Surrogate-model predictions

Formula  Functional  Remark  Work of separation (WoS) [J/m²]
Fd-3m LuIr2(110) on R-3 MgPdF6(01-12)  surrogate r2SCAN+rVV10  this method failed a lab check: work of separation  5.49
rhombohedral PdCoO2(0001)/hexagonal Na3P(0001)  surrogate r2SCAN+rVV10  this method failed a lab check: work of separation  2.35
Pm-3m BaSnO3(110) on Pa-3 RuSe2(100)  surrogate r2SCAN+rVV10  -  1.05
cubic ScSe(100)/tetragonal CoSn2(110)  surrogate r2SCAN+rVV10  -  1.21
rhombohedral CaCO3(10-11)/rhombohedral RbLuSe2(10-14)  surrogate r2SCAN+rVV10  -  0.65
cubic Pd16S7(110)/cubic YSb(100)  surrogate r2SCAN+rVV10  -  2.01
Fm-3m LaS(100) on P63/mmc Re(0001)  surrogate r2SCAN+rVV10  -  2.06
monoclinic TaSe3(10-1)/monoclinic Ir4Si5(10-1)  surrogate r2SCAN+rVV10  -  1.26